P213 Rb2Ca2Se3O12 / ML-estimated lattice constant a / 12.4 Å

CrCl5 / ML-estimated enthalpy of formation from the elements / -0.59 eV/atom

TiSiTe / ML-estimated modulus of compression / 68 gigapascals

monoclinic Ba2CuMoO6 (space group P21/c, No. 14) / ML-estimated band gap / 1.60 eV

BaCrFeSb2 / ML-estimated Debye temperature θ_D / 250 K

Ag2SbI5 / ML-estimated smallest direct gap / 1.87 eV

NCl3 / ML-estimated ε_0 / 4.1

Al0.79In0.21As / ML-estimated band gap / 2.17 eV